Surrogate-model predictions

{"compound": "o-HfO2", "space_group": "Pca21", "system": "tantalum replacing hafnium neighboring interstitial vanadium", "method": "ML-estimated HSE06", "remark": "shallow levels aren't counted", "trap level Et − Ev (+3/+2) [eV]": 2.96}